crystal, symmetry, case, theory, remark, result
P2_1/c MoO2(10-1)/F-43m InP(110), -, -, ML-r2SCAN+rVV10, this method failed a lab check, work of separation 0.7 J/m²
"amorphous SiO2/HfO2 with a mixed-oxide dipole layer (75% Zr, 25% Sm)", -, -, ML-DFT-r2SCAN, a learned potential made the glass; this method failed a lab check; the HfO2 is largely crystalline, threshold shift -0.19 V
ZnPd6Sr2B, No. 166, "paired Zn-on-Pd and Pd-on-Zn antisites, charge: 0", ML-DFT-r2SCAN, -, energy to exchange two nearby atoms 1.0 eV
(110) CrVTa2B4 surface, No. 5, -, ML-RPBE, -, adsorption energy of N by RPBE -1.6 eV
Ga8Si7GeAu8O40, P-3m1, -, ML-DFT-r2SCAN, -, predicted band gap 2.1 eV
W9Ga2In6Ta3Hf4, No. 129, -, ML-DFT-r2SCAN, -, plasma frequency 3.1 eV
P-4m2 AlInP2(001) [zincblende (100)] with a R-3m NaScO2(10-14) overlayer, -, -, ML-r2SCAN+rVV10 with HSE06 band edges, -, valence offset (film less substrate) -2.4 eV
PtPdLa2, No. 11, -, ML-DFT-r2SCAN, -, bulk modulus 81 GPa
V4Mg3CaO12, No. 2, -, ML-DFT-HSE06, -, predicted band gap 2.1 eV
"ZnSe/GaAs1−xPx (x = 0.625) interface, pseudomorphic on GaAs(001)", -, -, ML-HSE06 + SOC, this method failed a lab check, hole barrier from the first layer into the second -0.7 eV
melt-quenched amorphous GeSiTe (atomic ratio Ge:Si:Te = 12:48:40), -, -, ML-DFT-r2SCAN, a learned potential made the glass, static dielectric constant 15
(20-1) ZrBeN2 surface, No. 8, -, an ML model of the study of adsorption in HSE06 (starting from r2SCAN+rVV10's structures), -, adsorption energy of O by HSE06 1.1 eV
AsPI2N2F2, No. 87, -, ML-DFT-HSE06, -, predicted band gap 2.9 eV
P4/nmm CaHI(001) on Fm-3m HfO2(111), -, -, ML-r2SCAN+rVV10 with HSE06 band edges, -, valence offset (film less substrate) 1.1 eV
HgCuTb3S7, No. 1, -, ML-DFT-r2SCAN, without LO-TO splitting, highest zone-center phonon frequency 382 cm-1
Sb, R-3m, dilute Pd solute, ML-r2SCAN+rVV10, -, heat of solution from its element 0.1 eV
(113) Sn6U3Hf9Ge2 surface, No. 115, -, ML-DFT-PBEsol, -, work function 4.0 eV
"PbHfxTi1−xO3 (x = 0.75)/KTaO3 interface, pseudomorphic on NdScO3(001)", -, -, an ML model of a dielectric-dependent hybrid + SOC, this method failed a lab check, hole barrier from the first layer into the second 1.0 eV
AuAsSe, Cm, -, ML-r2SCAN+rVV10, -, formation energy -0.1 eV/atom
Ca2MgP2O8, No. 12, at a temperature of 300 K, ML-DFT-r2SCAN, -, isotopically pure lattice thermal conductivity 2.2 W/(m K)
(001) YBa2SbO6 surface, No. 12, from the bulk band edges, ML-DFT-HSE06, -, ionization energy 4.3 eV
CaNbGe3, Pnma, (121) surface, ML-r2SCAN+rVV10, -, surface energy 1.2 J/m2
Zn3NiO4, No. 156, -, ML-r2SCANh, -, static dielectric constant 9
amorphous Hf0.9Si0.1O1.45N0.36 on top of Si, -, -, ML-r2SCAN with hybrid band edges, a learned potential made the glass; this method failed a lab check, electron barrier 1.3 eV